ML-r²SCAN+rVV10 on a learned potential's paths predicts that Tlᵢ migration in Tl₂SnSiTe₄ (space group P2₁/c, no. 14) (ion charge: 1, path: the easiest) has a migration barrier of 0.3 eV.
ML-r²SCAN on a learned potential's paths predicts that Ba migration by the interstitial mechanism in Ba2Zn2OSe2F2 (space group I4/mmm) (charge: 2, path: the easiest) has a migration barrier of 0.7 eV.